Machine-learning estimates, not calculations

* 4H-SiC, Be on Si's site next to Sb on C's site: surrogate HSE06 (remark: shallow levels aren't counted) distance of the +1/0 level below the conduction band 2.49 eV
* monoclinic HfO2, N occupying one O site paired with a single Ag atom replacing Hf at nearest-neighbour distance: surrogate HSE06 binding energy for all-neutral constituents 3.88 eV
* α-Al2O3, Sn substituting for Al beside substitutional La on the Al sublattice: ML-HSE06 (remark: shallow levels aren't counted) transition level above valence band (+2/+1) 0.47 eV
* alpha-quartz SiO2 in P3221, single Te atom replacing O paired with substitutional Al on the Si site at nearest-neighbour distance: ML-predicted HSE06 (remark: shallow levels aren't counted) transition level above valence band (+3/+1) 1.04 eV